{"formula": "NbMgCaO4F", "sg": "C2/c", "xc": "ML-r²SCAN", "effective mass (holes) [m0]": 5.5}
{"formula": "C14H14O4", "sg": "P6322", "xc": "ML-r2SCAN+rVV10", "effective mass (holes) [m0]": 6.7}
{"formula": "K3Nb3O6(BO3)2", "sg": "P-62m", "xc": "ML-r²SCAN", "effective mass (holes) [m0]": 5.7}
{"formula": "TiCa2Se4", "sg": "R-3", "xc": "ML-r²SCAN", "effective mass (holes) [m0]": 2.17}
{"formula": "Sr9H12BrF3O4S", "sg": "P-1", "xc": "ML-r2SCAN+rVV10", "effective mass (holes) [m0]": 7.0}
{"formula": "phosphorus(V) oxide", "sg": "P63/mmc", "xc": "ML-r2SCAN+rVV10", "effective mass (holes) [m0]": 2.53}
{"formula": "Al2BiLaO6", "sg": "Imm2", "xc": "ML-r²SCAN", "effective mass (holes) [m0]": 1.70}
{"formula": "FrSeO2Br", "sg": "P21/m", "xc": "ML-r2SCAN+rVV10", "effective mass (holes) [m0]": 0.91}
{"formula": "Li5BrCl4", "sg": "R-3m", "xc": "ML-r²SCAN", "effective mass (holes) [m0]": 1.81}
{"formula": "MoCrNb8O26", "sg": "P1", "xc": "ML-r²SCAN", "effective mass (holes) [m0]": 6.0}
{"formula": "C16H8O9Sn3", "sg": "P-1", "xc": "ML-r2SCAN+rVV10", "effective mass (holes) [m0]": 4.9}
{"formula": "SnSr2", "sg": "Pnma", "xc": "ML-r²SCAN", "effective mass (holes) [m0]": 0.45}
{"formula": "Bi4GaInK2Cs4", "sg": "P-1", "xc": "ML-r2SCAN+rVV10", "effective mass (holes) [m0]": 1.90}
{"formula": "Pd2NiAg2O6", "sg": "C2/m", "xc": "ML-r2SCAN+U", "effective mass (holes) [m0]": 2.89}
{"formula": "SrMo(PO4)2", "sg": "C2/m", "xc": "ML-r2SCAN+U", "effective mass (holes) [m0]": 6.8}
{"formula": "C12H20N2O2", "sg": "C2/c", "xc": "ML-r²SCAN", "effective mass (holes) [m0]": 8.2}
{"formula": "Mo3ThCdO12", "sg": "P63/m", "xc": "ML-r²SCAN", "effective mass (holes) [m0]": 12.6}
{"formula": "HfKNaF6", "sg": "P-31c", "xc": "ML-r²SCAN", "effective mass (holes) [m0]": 33}
{"formula": "potassium hexachlorotellurate", "sg": "Fm-3m", "xc": "ML-r2SCAN+rVV10", "effective mass (holes) [m0]": 1.73}
{"formula": "CdMg2Cs3F9", "sg": "P-3m1", "xc": "ML-r²SCAN", "effective mass (holes) [m0]": 6.4}
{"formula": "calcium chloride iodide", "sg": "C2/m", "xc": "ML-r2SCAN+rVV10", "effective mass (holes) [m0]": 1.46}
{"formula": "PbHg3S2O2F14", "sg": "P-3m1", "xc": "ML-r2SCAN+rVV10", "effective mass (holes) [m0]": 2.24}
{"formula": "Cu2ErGdO2Te2", "sg": "P4mm", "xc": "ML-r²SCAN", "effective mass (holes) [m0]": 0.52}
{"formula": "RbKIn2Cl4", "sg": "P2/m", "xc": "ML-r2SCAN+rVV10", "effective mass (holes) [m0]": 3.4}
{"formula": "V2NpLi3Se6", "sg": "P-1", "xc": "ML-r²SCAN", "effective mass (holes) [m0]": 2.90}
{"formula": "AmPtBa2O6", "sg": "C2/m", "xc": "ML-r²SCAN", "effective mass (holes) [m0]": 2.95}
{"formula": "ZnMgSeS", "sg": "P3m1", "xc": "ML-r2SCAN+rVV10", "effective mass (holes) [m0]": 1.10}
{"formula": "Fe2Ti2HoO8", "sg": "Pbam", "xc": "ML-r2SCAN+U", "effective mass (holes) [m0]": 26.1}
{"formula": "tellurium trioxide", "sg": "Pna21", "xc": "ML-r²SCAN", "effective mass (holes) [m0]": 4.9}
{"formula": "Ta6Si2CO21", "sg": "Cmmm", "xc": "ML-r2SCAN+rVV10", "effective mass (holes) [m0]": 2.66}
{"formula": "SnRaTe2", "sg": "R-3m", "xc": "ML-r2SCAN+rVV10", "effective mass (holes) [m0]": 0.67}
{"formula": "NiSnC2O6", "sg": "I-42m", "xc": "ML-r²SCAN", "effective mass (holes) [m0]": 2.25}